K₄Mg₇Sb₃P₃ (#167) by ML-r²SCANh → static k value 11.7
Y₂FeCrO₆ (#14) by ML-r²SCAN+U and HSE06 → static k value 19.7
YCoF₆ (#5) by ML-r²SCAN+U and HSE06 → static k value 7.3
AcZrVO₆ (#14) by ML-PBE0 → static k value 19.3
CuMg₂InS₄ (#8) by ML-r2SCAN → static k value 8.9
C₁₄H₁₄IN₃ (#2) by ML-r2SCAN → static k value 4.27
Rb₂NaMnF₆ (#139) by ML-r2SCAN → static k value 6.31
monoclinic perovskite LaVO₃ by ML-PBEsol+U → static k value 26.4